These calculated values have been blurred a little, so none is exact

- Si2N2O in Cmc21, nearest-neighbor pair of a vacancy on the O site and B at a Si site: approximate HSE06 binding energy (positive if they attract) (B_Si(0) + v_O(0) → B_Si–v_O(0)) 2.92 eV
- wurtzite GaN, Al on Ga's site next to Ge on Ga's site: approximate HSE06 neutral complex dissociation energy -0.37 eV
- polar orthorhombic HfO2, La on Hf's site next to Mg on Hf's site: approximate HSE06 (remark: the host may rearrange around La_Hf–Mg_Hf(+2); the host may rearrange around La_Hf(+1); the host may rearrange around Mg_Hf(+1)) fixed-charge binding energy for La_Hf(+1) + Mg_Hf(+1) → La_Hf–Mg_Hf(+2) 0.83 eV
- rock-salt MgO, interstitial He atoms, q = 0: approximate HSE06 migration barrier (in all three dimensions) 0.95 eV